Values estimated by a neural network for materials that may not exist (not first-principles results).

compound & symmetry & theory & predicted bandgap [eV] \\
\hline
SrTa4P6 & No. 12 & ML-HSE06 & 0.0 \\